Learned estimates of DFT results for known or invented materials.

At the ML-HSE06 + spin-orbit coupling level, In0.5Ga0.5As0.9375P0.0625/In0.25Al0.25Ga0.5As on Ge(110) (remark: this method failed a lab check) shows a conduction band offset Ec(In0.25Al0.25Ga0.5As) − Ec(In0.5Ga0.5As0.9375P0.0625) of 0.33 eV.
According to ML-DFT-r2SCAN, the (0001) surface of HfMo2O8 (R-3m) has an ionization potential of 9.28 eV.
At the ML-r²SCAN+U level, Ra2MgZnO4 (No. 218) shows an estimated energy band gap of 2.88 eV.
According to ML-r²SCAN+rVV10, Cr2SiSe (No. 63) has a plasma energy ħω_p of 1.97 eV.
According to ML-r²SCAN+U, Rb3Mn2TaO8 (No. 5) has an estimated energy band gap of 1.55 eV.
According to ML-r²SCAN+rVV10, NiCo3S4 (No. 1) has a heat of formation of -0.43 eV atom⁻¹.
At the ML-DFT-r2SCAN level, As3P3Cl2O8 (No. 2) shows a static relative permittivity of 5.51.
At the ML-HSE06 + spin-orbit coupling level, an InGaP (56.25% In)/AlAsP (31.25% P) heterostructure on a (110) GaAs substrate (remark: this method failed a lab check) shows a valence band offset Ev(In0.5625Ga0.4375P) − Ev(AlAs0.6875P0.3125) of 0.23 eV.
According to ML-DFT-r2SCAN, Pd3TiFe8 (No. 160) has a heat of formation of -0.07 eV atom⁻¹.
According to ML-r²SCAN+rVV10, La3ScTe6 (No. 12) has a static relative permittivity of 17.3.
According to ML-r²SCAN with HSE06 band edges, Te_Sb in MgTa2Ir3Sb3 (No. 9) (remark: further charges may be stable) has an ε(0/+1) − Ev of 1.42 eV.
According to ML-DFT-r2SCAN, Ti7In4GeB12 (C2/m) has a heat of formation of -0.78 eV atom⁻¹.
According to ML-r²SCAN with HSE06 band edges, Mg_O in PrBO3 (No. 62) (in the growth regime where the defect forms most readily) (remark: further charges may be stable) has a defect formation energy at mid-gap of 2.81 eV.
At the ML-r²SCAN+rVV10 level, C10H6F6CuN2 (No. 216) shows a heat of formation of -0.50 eV atom⁻¹.
According to ML-DFT-r2SCAN, Vac_N^{×} in FeU2N3 (No. 71) (N-rich) has an energy of formation of 2.82 eV.
At the ML-DFT-r2SCAN level, amorphous Co48Si17Y35 alloy (remark: a learned potential made the glass; the modulus is about 15% above a fully relaxed glass's) shows a Young's modulus of elasticity of 82 GPa.